Surrogate-model predictions

* hexagonal Hf₂S(0001)/orthorhombic Pd₂B(101) junction: surrogate r²SCAN+rVV10 work of separation 4.34 J/m²
* Pm-3n Nb3Au(110) on Fd-3m NdMg2(111): surrogate r²SCAN+rVV10 work of separation 2.97 J/m²
* orthorhombic TaNi₃(010)/orthorhombic Pd₃S(110) junction: surrogate r²SCAN+rVV10 work of separation 4.4 J/m²
* monoclinic Sr₂Ru₃O₁₀(101̄)/tetragonal CuAlSe₂(110) junction: surrogate r²SCAN+rVV10 (remark: this method failed a lab check: work of separation) work of separation 1.46 J/m²
* rhombohedral MoS₂(0001)/cubic K₂SiF₆(111) junction: surrogate r²SCAN+rVV10 work of separation 0.24 J/m²
* cubic Sr₃SnO(100)/cubic Co₂MnGe(100) junction: surrogate r²SCAN+rVV10 work of separation 2.47 J/m²
* cubic HoRh(110)/rhombohedral NaTmS₂(101̄4) junction: surrogate r²SCAN+rVV10 (remark: this method failed a lab check: work of separation) work of separation 1.4 J/m²
* cubic Ag(110)/cubic Co(110) junction: surrogate r²SCAN+rVV10 work of separation 2.36 J/m²
* P63/mmc Co(10-10) on P63/mmc Nb2GaC(0001): surrogate r²SCAN+rVV10 work of separation 4.77 J/m²
* tetragonal Nb₃Si₂(110)/orthorhombic Ag₂GeO₃(001) junction: surrogate r²SCAN+rVV10 (remark: this method failed a lab check: work of separation) work of separation 3.29 J/m²
* trigonal Ti₃O(0001)/hexagonal NbSe₂(0001) junction: surrogate r²SCAN+rVV10 work of separation 3.09 J/m²
* P-6m2 NbN(10-10) on Fddd Ag2SO4(111): surrogate r²SCAN+rVV10 (remark: this method failed a lab check: work of separation) work of separation 0.78 J/m²
* orthorhombic Ru₅Si₃(010)/trigonal MgAl₂C₂(101̄1) junction: surrogate r²SCAN+rVV10 (remark: this method failed a lab check: work of separation) work of separation 2.55 J/m²
* Au(111)–YSi(010) interface: surrogate r²SCAN+rVV10 (remark: this method has passed no lab check, and failed one on pairs that react) work of separation 2.52 J/m²
* tetragonal CuAlSe₂(101)/orthorhombic ZnSb(010) junction: surrogate r²SCAN+rVV10 work of separation 0.5 J/m²
* tetragonal TiSb₂(101)/hexagonal ThNi₂(101̄0) junction: surrogate r²SCAN+rVV10 work of separation 3.17 J/m²